{"compound": "Pt(111)/SrVO3(110)", "method": "ML-r2SCAN+rVV10", "remark": "this method failed a lab check", "work of interfacial separation per unit area [J/m^2]": 1.21}
{"compound": "bilayer TcTe2", "method": "ML-r2SCAN+rVV10", "remark": "this method failed a lab check", "separation work [J/m^2]": 0.329}
{"compound": "amorphous SiO2/HfO2 interface modified by an oxide layer of 50 at.% Sn and 50 at.% Zr on a cation basis", "method": "ML-r²SCAN", "remark": "a learned potential made the glass; this method failed a lab check; the HfO2 is largely crystalline", "change in threshold voltage [V]": -0.101}
{"compound": "P63/mmc Nb4AlC3(0001) on C2/c Y2SiO5(10-1)", "method": "ML-r2SCAN+rVV10 with HSE06 band edges", "remark": "this method failed a lab check", "n-SBH [eV]": 1.80}
{"compound": "NaTaO3/SrHf0.75Sn0.25O3 on Ba0.5Pb0.5Ti0.25Ge0.75O3(001)", "method": "an ML model of a dielectric-dependent hybrid + spin-orbit coupling", "remark": "this method failed a lab check", "E_c(SrHf0.75Sn0.25O3) - E_c(NaTaO3) [eV]": 2.23}
{"compound": "Ir2Si contact to ZnTe(001)", "method": "ML-r²SCAN", "interface energy per unit area [J/m^2]": 1.24}
{"compound": "amorphous Al45Ta29Sc21Se5 oxide", "method": "ML-r²SCAN", "remark": "a learned potential made the glass", "estimated gap with tail states [eV]": 3.83}
{"compound": "cubic BiLiS2", "space_group": "Fd-3m", "system": "neutral S monovacancy (V_S), S-rich limit", "method": "ML-r²SCAN", "formation enthalpy [eV]": 2.20}
{"compound": "(0 0 1)-oriented monoclinic AsO4P surface", "space_group": "P2_1/m", "method": "ML-r2SCAN+rVV10", "IP [eV]": 7.53}
{"compound": "a-Ge20As29Te51", "method": "ML-r2SCAN with HSE06's shift", "remark": "a learned potential made the glass; this method failed a lab check", "estimated Tauc band gap [eV]": 0.67}
{"compound": "monoclinic As9Ca2Ga3In2Si2", "space_group": "Cc", "method": "ML-r²SCAN", "isotope-pure κ_ph at T = 300 K, averaged over directions (BTE, r2SCAN) [W m⁻¹ K⁻¹]": 1.11}
{"compound": "AlGaN2(010) [wurtzite (10-10)]/Sr3SiO(010) heterojunction, coincidence cell 3", "method": "ML-r2SCAN+rVV10 with HSE06 band edges", "E_v(AlGaN2) - E_v(Sr3SiO) [eV]": -2.85}